Formula, Symmetry, Functional, Formation energy from the elements [eV atom⁻¹]
ZnMo2O5, Cc, ML-DFT (r2SCAN), -1.92
CsSbCl4, P-1, ML-r²SCAN0, -1.55
CsMg3Cr6Cu3P6, I23, ML-DFT (r2SCAN), -0.42
La5Ge2Si, I4/mcm, ML-DFT (r2SCAN), -0.75
CeZnGaFeO5, R3m, ML-r²SCAN+U, -2.35
Ca3Ta9In3N20, R3m, ML-DFT (r2SCAN), -1.04
LaCa3Be2, C2, ML-DFT (PBEsol), 0.11
FrTiP7Pt3O2, R3m, ML-r²SCAN+rVV10, -1.03
CsMn4Cl9, I41/a, ML-r²SCAN+U+rVV10, -1.74
Gd3SiO5N, P1, ML-DFT (r2SCAN), -3.23
OPtGe, F-43m, ML-r²SCAN+rVV10, -0.75
La2Pt5P2, P4/mmm, ML-DFT (r2SCAN), -1.10
RbLiSe, P42/m, ML-optB86b-vdW, -1.25
Li21Nb7SnAu2S31, P-43m, ML-r²SCAN+rVV10, -1.24
Ag2TeS3, Cc, ML-r²SCAN+rVV10, -0.08
Pu3Mg4TiTe4O24, Pmmn, ML-r²SCAN+U, -2.38